Calculated results with some random noise added

* HfZrO4 (space group Pc), Si_Hf-V_Hf pair, an ordered alloy: approximate HSE06 (remark: the host may rearrange around Si_Hf–v_Hf(-1); Si_Hf–v_Hf(-4) may not be converged) ε(-1/-4) measured down from the conduction band edge 3.61 eV
* cubic CaF2, Ca vacancy paired with a vacant Ca site: approximate HSE06 (remark: the host may rearrange around v_Ca–v_Ca(0); the host may rearrange around v_Ca(0)) neutral binding energy 1.3 eV